crystal & space group & case & method & result \\
\hline
AlHf3PoSe & P4mm & - & ML-r2SCAN+D4 & formation enthalpy -0.69 eV atom⁻¹ \\
LuIrVSi2 & P4/nmm & (112) surface & ML-r2SCAN meta-GGA & work function φ 4.28 eV \\